A fitted model's guesses for real and hypothetical materials (not simulated directly).

ML-DFT-r2SCAN run on CaCdRaS₃ (P2/c) finished: bulk modulus = 45.1 GPa